# Surrogate-model predictions for real and hypothetical materials

| Formula | Symmetry | Case | Functional | Remark | Result |
|---|---|---|---|---|---|
| melt-quenched amorphous Hf–Zn–O (31.5 at.% Hf, 2.7 at.% Zn and 65.8 at.% O) | - | - | ML-r²SCAN | a learned potential made the glass | total dielectric constant (electronic + ionic) 19 |
| KZn3Si3HgAs7 | P6_322 | - | ML-r²SCAN | - | directionally averaged lattice thermal conductivity κ_l at 300 K for a monoisotopic composition (Peierls–Boltzmann equation, r2SCAN) 1.5 W/(m·K) |
| LiCa4In3 | R-3m | - | ML-r²SCAN | - | Drude plasma energy ħΩ_p 3.9 eV |
| ordered W0.5Mo0.5S2 | P-6m2 | hydrogen at an interstitial site | an ML model of the study of a defect (r2SCAN+rVV10, against HSE06's band edges) | further charges may be stable | E_form (mid-gap Fermi level, growth conditions favoring the defect) 2.1 eV |